{"compound": "Rb12TiSi2O12", "space_group": "C2/c", "method": "ML-HSE06 with spin-orbit coupling where it matters, over all directions", "CBM effective mass [m₀]": 0.50}
{"compound": "ordered Sc₀.₅In₀.₅N", "space_group": "Pmc2₁", "method": "ML-HSE06 with spin-orbit coupling where it matters, over all directions", "CBM effective mass [m₀]": 0.31}
{"compound": "film of W (100) [Im-3m] on Ba₂TiO₄ (001) [I4/mmm]", "method": "ML-r²SCAN+rVV10 with HSE06 band edges", "remark": "this method failed a lab check", "φ_Bn [eV]": -0.03}
{"compound": "Ba2Ca6BeN6", "space_group": "C2/c", "method": "ML-DFT (r2SCAN)", "ε(0)": 21.2}
{"compound": "HgSn2Bi2", "space_group": "I4/mmm", "system": "(211) surface", "method": "ML-r²SCAN+rVV10", "work function φ [eV]": 4.16}
{"compound": "Ru₃Ti₂Sb₂", "space_group": "R3m", "system": "calculated at 300 K", "method": "ML-DFT (r2SCAN)", "isotopically pure κ_ph [W m⁻¹ K⁻¹]": 12.2}
{"compound": "Cu₇Co", "space_group": "Fm-3m", "system": "(110) slab", "method": "ML-RPBE", "energy of hydrogen adsorption with the revised Perdew–Burke–Ernzerhof (RPBE) functional [eV]": -0.24}
{"compound": "CaAl₂/6H-SiC (0001) Schottky contact", "method": "ML-DFT (r2SCAN)", "interface energy [J m-2]": 1.47}
{"compound": "Fm-3m LiI(111) on R-3 ZnGeO3(0001)", "method": "ML-r²SCAN+rVV10", "remark": "this method failed a lab check", "work of interfacial separation [J m-2]": 0.80}
{"compound": "CrBr₂", "space_group": "C2/m", "method": "ML-r²SCAN+U+rVV10", "ΔH_f [eV/atom]": -0.95}
{"compound": "Nd2FeC4", "space_group": "Ibam", "system": "(110) surface", "method": "ML-DFT (r2SCAN)", "surface formation energy [J m-2]": 1.18}
{"compound": "Mg6Ga2Pd", "space_group": "P-3m1", "system": "neutral Ga vacancy, Ga-rich", "method": "ML-DFT (r2SCAN)", "ΔE_f [eV]": 1.10}
{"compound": "amorphous La75Na25 oxide", "method": "ML-r²SCAN+rVV10", "remark": "a learned potential made the glass", "density ρ [g/cm3]": 5.62}
{"compound": "Al₃Be₃Li₃Ba₃P₈", "space_group": "P-1", "method": "ML-r²SCAN+rVV10", "remark": "without LO-TO splitting", "maximum zone-center phonon frequency (no LO-TO splitting) [cm⁻¹]": 535}
{"compound": "GaPt₂Cu₂", "space_group": "P-3m1", "method": "ML-DFT (r2SCAN)", "shear modulus of elasticity [GPa]": 48.1}
{"compound": "NbCu₃S₄", "space_group": "P-43m", "system": "W at the Nb position, in the growth environment that most promotes this defect", "method": "ML-r²SCAN with HSE06 band edges", "remark": "further charges may be stable", "midgap formation energy [eV]": 0.25}
{"compound": "film of MgPd (111) [Pm-3m] on AlInP₂ (100) [P-4m2] [zincblende (110)]", "method": "ML-r²SCAN+rVV10 with HSE06 band edges", "remark": "this method failed a lab check", "φ_Bn [eV]": 1.09}
{"compound": "AlP0.3125Sb0.6875/MgS0.3125Se0.6875 on InP(110)", "method": "ML-HSE06 with spin–orbit coupling", "remark": "this method failed a lab check", "conduction band discontinuity ΔE_c (positive if higher in MgS₀.₃₁₂₅Se₀.₆₈₇₅) [eV]": 0.02}
{"compound": "Ti2AlC", "space_group": "R-3m", "system": "Al and Ti on each other's sites, charge: 0", "method": "ML-DFT (r2SCAN)", "close anti-site pair energy [eV]": 2.66}
{"compound": "amorphous Ca0.6Ga0.4O1.2 on GaN", "method": "ML-r²SCAN with hybrid band edges", "remark": "a learned potential made the glass; this method failed a lab check", "conduction band discontinuity ΔE_c (positive if higher in Ca₀.₆Ga₀.₄O₁.₂) [eV]": 0.96}
{"compound": "(In,Sr)O_x-inserted amorphous SiO₂/HfO₂ (inserted cations: 50% In, 50% Sr)", "method": "ML-DFT (r2SCAN)", "remark": "a learned potential made the glass; this method failed a lab check; the HfO2 is largely crystalline", "ΔV_T [V]": -0.776}
{"compound": "junction between β-(AlₓGa₁₋ₓ)₂O₃ (x = 0.625) and β-Al₁.₂₅In₀.₅Ga₀.₂₅O₃ on a (010) β-Al₀.₂₅Ga₁.₇₅O₃ substrate", "method": "an ML model of a dielectric-dependent hybrid with spin–orbit coupling", "remark": "this method failed a lab check", "conduction band discontinuity ΔE_c (positive if higher in β-Al₁.₂₅In₀.₅Ga₀.₂₅O₃) [eV]": -0.96}
{"compound": "SrBr2Cl3", "space_group": "P-1", "system": "(1-10) surface", "method": "ML-r²SCAN+rVV10", "surface formation energy [J m-2]": 0.21}
{"compound": "SnAu₅Sc₆", "space_group": "Immm", "method": "ML-DFT (r2SCAN)", "plasma energy ħω_p [eV]": 3.82}